## Mn₂NiCuSb₂(111) slab in F4̄3m
ML-r2SCAN meta-GGA results
adsorption energy of NH3 by r2SCAN: -0.97 eV

## Mg₂Tc₃Ge in P6₃/mmc
ML-r2SCAN meta-GGA results
plasma energy in r2SCAN: 4.02 eV

## YRh₅ on top of GaSb(100)
ML-r2SCAN meta-GGA results
interface energy: -0.93 J/m²

## LiAlTeSe in Pna2₁
ML-r2SCANh results
estimated band gap: 3.84 eV

## RuAl(100) [Pm3̄m]/LiCoO₂(101̄4) [R3̄m] stack
ML-r2SCAN+rVV10 with HSE06 band edges results
remark: this method failed a lab check
electron barrier: 1.63 eV

## Sn3GeTe4 in Fm-3m
ML-r2SCAN and r2SCAN+rVV10 results
electronic permittivity: 31.7

## Rh(111) on TaN(001) (rock salt structure)
ML-r2SCAN+rVV10 results
remark: this method failed a lab check
work of separation: 4.30 J/m²

## ReTcTe₄(11̄0) slab in P1̄
ML-r2SCAN meta-GGA results
ionization potential: 4.76 eV

## LiBeN in P21/c, C on N's site
ML-HSE06 hybrid DFT results
remark: further charges may be stable
transition level above valence band (0/-1): 1.90 eV

## MoSSe(100) slab in F4̄3m
ML-r2SCAN meta-GGA results
ionization potential: 5.14 eV

## Te-S-Y-Si glass (30 at.% S, 14 at.% Y and 4 at.% Si, balance Te)
ML-r2SCAN with HSE06's shift results
remark: a learned potential made the glass; this method failed a lab check
estimated Tauc gap: 0.88 eV

## InₓGa₁₋ₓAs (x = 0.875)–InₓGa₁₋ₓP (x = 0.625) heterointerface, pseudomorphic on In₀.₁₈₇₅Al₀.₈₁₂₅As(001)
ML-HSE06 with spin–orbit coupling results
remark: this method failed a lab check
electron barrier from the first layer into the second: 0.61 eV

## ScAg on top of β-Ga₂O₃(010)
ML-r2SCAN with HSE06 band edges results
remark: this method failed a lab check
electron barrier: 0.06 eV

## KSb₄F₁₃ in P2₁, at 300 kelvin
ML-r2SCAN meta-GGA results
isotopically pure lattice thermal conductivity: 0.51 W/(m K)

## Ba3Cu8In3 in R3m
ML-r2SCAN meta-GGA results
formation energy: -0.12 eV per atom

## SH4In(Si2O4)2·2H2O in P6222
ML-r2SCAN+rVV10 results
hole mass: 7.7 m_e

## Al₀.₁₂₅Ga₀.₈₇₅As₀.₈₇₅P₀.₁₂₅–AlAs₁₋ₓPₓ (x = 0.3125) heterointerface, pseudomorphic on GaAs(110)
ML-HSE06 with spin–orbit coupling results
remark: this method failed a lab check
electron barrier from the first layer into the second: -0.13 eV

## Ba₂Ag₃Se₂S₂ in I4/mmm
ML-r2SCAN+rVV10 results
shear modulus: 22.9 GPa

## Ag₆S₂F in C2/m
ML-r2SCAN meta-GGA results
plasma frequency: 2.44 eV

## film of CoAl(110) on LiTaO₃(101̄0)
ML-r2SCAN+rVV10 results
remark: this method failed a lab check
work of separation: 1.23 J/m²

## Te(101̄0) [P3₁21] grown on Sr₃GeO(010) [Pnma]
ML-r2SCAN+rVV10 results
remark: this method failed a lab check
work of separation: 1.26 J/m²

## InSe monolayer contacted by NiAl(110)
ML-r2SCAN+rVV10 results
unrelaxed work of separation: 0.37 J/m²

## Al₂₅.₇Hf₇.₁P₆.₇O₄₂.₃N₁₈.₁ glass
ML-r2SCAN+rVV10 results
remark: a learned potential made the glass
density: 4.50 g/cm³

## Li₆HgSi in P4/mmm
ML-r2SCAN meta-GGA results
resistivity at 300 K: 22.0 μΩ cm

## amorphous Si56Al29P15 oxide
ML-r2SCAN+rVV10 results
remark: a learned potential made the glass
Young's modulus: 70 GPa

## MgAl₂C₂ in P3̄m1, As substitutional on Al (As_Al)
ML-r2SCAN with HSE06 band edges results
remark: further charges may be stable
transition level above valence band (+1/0): 1.52 eV

## AgSbO₂ in C2, at 300 kelvin
ML-r2SCAN meta-GGA results
isotopically pure lattice thermal conductivity: 1.27 W/(m K)

## Sr(OH)Cl(202̄3) slab in P6₃mc, from the bulk band edges
ML-HSE06 hybrid DFT results
ionization potential: 7.65 eV

## YRhSn(101̄0) slab in P6̄2m
ML-r2SCAN meta-GGA results
work function: 3.51 eV

## Si₃₄.₉B₇.₇O₉.₈N₄₇.₇ glass
ML-r2SCAN+rVV10 results
remark: a learned potential made the glass
formation energy: -1.30 eV/atom

## Sr₄Al₂O₆(O₂) in P1
ML-r2SCAN meta-GGA results
hole mass: 8.7 m_e

## Mn4ZnCuNi6As2N3 in Cm
ML-r2SCAN meta-GGA results
plasma frequency: 2.05 eV